Machine-learning estimates for known or invented materials (not first-principles results)

ordered Mg₀.₅Zn₀.₅Se₀.₅S₀.₅ (P3m1), vanadium dopant on a Mg site / ML-r2SCAN with HSE06 band edges (remark: further charges may be stable) / (+1/0) level relative to the valence band maximum: 1.9 eV
AsFe₂Ge₇Mn₉ (I4/mmm), Mn diffusion via vacancies, path: the easiest / ML-r2SCAN on a learned potential's paths / migration energy ΔEm: 1.1 eV
amorphous Al68C22Na10 oxide / ML-r2SCAN+rVV10 (remark: a learned potential made the glass) / density ρ: 2.9 g cm⁻³
film of BaCu₄S₃(011) (Cmcm) on MgTi₂O₅(001) (Cmcm) / ML-r2SCAN+rVV10 with HSE06 band edges / VBM of BaCu₄S₃ relative to MgTi₂O₅: 2.9 eV
Au₃Si (P4/nmm), (102) surface / ML-r²SCAN / WF: 4.9 eV
a-Ga₂₃Si₂₈Te₄₉ / ML-HSE06 (remark: a learned potential made the glass) / estimated Eg (without band tails): 1.7 eV
Ba2CaBi2 (Cmc21), K on Ba's site, in the growth that favours it most / ML-r2SCAN+rVV10 with HSE06 band edges (remark: further charges may be stable) / formation energy with the Fermi level at midgap: 0.7 eV
Be₂CuS₅Zn₂ (P2/c) / ML-HSE06 / estimated E_gap: 0.1 eV